Estimates, from a fitted model

# ML-estimated energy gap [eV]
indium potassium selenide In$_{0.4}$K$_{1.6}$Se$_{2.1}$ 2.1
Li$_{2}$NiGe$_{3}$S$_{7.85}$O$_{0.15}$ 2.3
CdH$_{4}$Ba$_{3}$OClN$_{3}$ 2.8
chromium gallium oxide Cr$_{1.58}$Ga$_{0.42}$O$_{3}$ 3.3
rubidium zinc oxide Rb$_{2}$Zn$_{2}$O$_{3}$ 3.3
zinc indium vanadium nitride Zn$_{1.9}$In$_{0.1}$VN$_{3}$ 2.1
S$_{0.9}$Se$_{0.1}$ 2.4
HCl3O8 5.7
Ba2ZnGe2Se6O 2.4
NSiB6 2.6
AlAs$_{0.19}$P$_{0.81}$ 2.3
OSr$_{2}$Te 3.2
TbK$_{3}$Sb$_{2}$S$_{8}$ 2.1
Eu$_{0.2}$Pd$_{0.8}$Sb$_{2}$S$_{4}$ 1.0
Lu0.2Pr0.8VO4 3.3
Cu$_{3}$N$_{0.94}$S$_{0.06}$O$_{0.396}$ 1.6
Zn6In6HgSe16 1.8
CsB5.103Ga0.567 2.0
GeSe0.6Te0.4 0.68
barium lithium vanadium oxide BaLiVO$_{4}$ 3.6
BaCa$_{2}$Ge$_{2}$O$_{7}$ [P-42$_{1}$m, tetragonal] 5.1
K$_{10}$Cd$_{4}$Si$_{4}$S$_{17}$ 3.3
Rb$_{4}$Mg$_{4}$V$_{8}$SnO$_{28}$ 2.9
C0.41In0.05B0.027Ga0.513N 3.6
Sr2.7Ca0.3SiO 0.9
Nd3Sm9MoBr6O18 3.2
thallium ytterbium sulfide TlYbS$_{2}$ 1.7
Sr$_{2}$Pb$_{0.3}$Ge$_{0.7}$O$_{4}$ 3.2
cesium beryllium tin selenide Cs$_{2}$BeSnSe$_{4}$ 2.3
Cs$_{2}$B$_{2}$MoS$_{2}$Br$_{8}$ 2.1
Ti2SN2 1.6
Au$_{0.64}$In$_{0.1274}$C$_{0.0026}$Ga$_{0.23}$N [P6$_{3}$mc, hexagonal] 1.2